Surrogate-model predictions

| Crystal | Space group | Case | Method | Remark | Result |
|---|---|---|---|---|---|
| wurtzite AlN | - | single Mg atom replacing Al with the Sn-on-Al substitution as its nearest neighbour | ML-predicted HSE06 | - | binding energy (positive if they attract) (between neutral defects) 4.58 eV |
| 4H-SiC | - | N-on-C substitution and substitutional I on the C site side by side | estimated HSE06 | - | binding energy (positive if they attract) (I_C(+2) + N_C(+1) → I_C–N_C(+3)) -0.6 eV |
| monoclinic HfO2 | - | P_Hf-Sc_Hf complex | ML-estimated HSE06 | shallow levels aren't counted | (+2/+1) level measured from the valence band maximum 0.31 eV |
| wurtzite ZnO | P63mc | Ta_Zn-Li_i pair | estimated HSE06 | - | binding energy with pair and constituents neutral -0.5 eV |
| diamond-cubic Ge | Fd-3m | Te atom occupying a Ge site beside Mg substituting for Ge | ML-predicted HSE06 | - | binding energy (positive if they attract) (between neutral defects) 3.03 eV |
| cubic Sc2O3 | Ia-3 | Mg on Sc's site next to Mo on Sc's site | ML-estimated HSE06 | - | energy released by the reaction Mg_Sc(-1) + Mo_Sc(+3) → Mg_Sc–Mo_Sc(+2) 0.87 eV |
| rutile SnO2 | P42/mnm | Se_O-C_i complex | surrogate HSE06 | shallow levels aren't counted | position of the +4/+2 level above the VBM 1.78 eV |
| sapphire (Al2O3) | - | single Se atom replacing O adjacent to C occupying one Al site | ML-predicted HSE06 | - | binding energy of the -3 complex 1.9 eV |